Values estimated by a neural network for real and hypothetical materials (not first-principles results):

At the ML-r2SCAN+rVV10 level, Hg3 In4 S1 (R-3m) shows a K_0 of 44.4 GPa.

At the ML-r2SCAN level, O10 Se2 V2 Zn1 (P-1) (temperature: 300 K) shows a phonon thermal conductivity of the isotopically pure crystal of 2.63 W/(m K).

At the ML model of the study of adsorption in HSE06 (starting from r2SCAN's structures) level, a (311)-oriented surface of Mo1 Pd1 (Pmma) shows a ΔE_ads(CO) at the HSE06 level of -2.03 eV.

At the ML-r2SCAN with HSE06's shift level, a-Si0.48La0.32Y0.14Ta0.06O1.8 (remark: a learned potential made the glass; this method failed a lab check) shows an estimated Tauc bandgap E_g of 5.94 eV.

According to ML-r2SCAN+rVV10 with HSE06 band edges, LiTl (111) on ZrSe2 (0001) (remark: this method failed a lab check) has an n-type Schottky barrier height of 0.16 eV.

At the ML-r2SCAN+rVV10, averaged at 300 K level, La2Sn2O5S2 (I4/mmm) shows an avg. m_h* of 1.12 m0.

At the ML-r2SCAN level, Ba1 In1 Se1 (P213) shows an estimated VBM–CBM gap of 0.00 eV.

At the ML-r2SCAN with HSE06 band edges level, Sn(Cu) in Cu1 Se7 Si1 Tb3 (P63) (defect formation energy minimized over growth conditions) (remark: further charges may be stable) shows a formation energy with the Fermi level at midgap of 1.59 eV.

According to ML-r2SCAN+rVV10, a (114)-oriented surface of Ga2 Pd2 Sm1 (I4/mmm) has a specific surface energy of 1.48 J/m2.

At the ML-r2SCAN+rVV10 level, a (11-20)-oriented surface of Ca1 Mg1 Se2 (R3m) (from the bulk band edges) shows an E_vac − E_VBM of 5.21 eV.

At the ML-r2SCANh level, CuGaS2 (Pca21) shows an estimated VBM–CBM gap of 2.11 eV.

At the ML-r2SCAN and HSE06 level, Ba3 K1 O6 Ru1 (R-3c) shows a static dielectric constant κ of 15.4.

According to ML-r2SCAN+rVV10, I2 Mg1 (P-3m1) has an electron effective mass of 0.53 m0.

According to ML-r2SCAN, a (001)-oriented surface of O3 Pt1 Tl2 (Immm) (from the bulk band edges) has an E_vac − E_VBM of 4.21 eV.

According to ML-HSE06, Al7RhO12 (P-1) has an estimated VBM–CBM gap of 4.28 eV.

At the ML model of a learned potential level, amorphous Al71Mg29 oxide shows a ρ of 2.88 g/cc.